| Compound | Symmetry | System | Theory | Remark | Result |
|---|---|---|---|---|---|
| CsTaS3 | Pnma | Cs vacancy | ML-HSE06 hybrid DFT | further charges may be stable | transition level above valence band (0/-1) 0.38 eV |
| C6H8N2S4 | P21/c | - | ML-r²SCAN+rVV10 | - | mean electron effective mass 3.2 electron masses |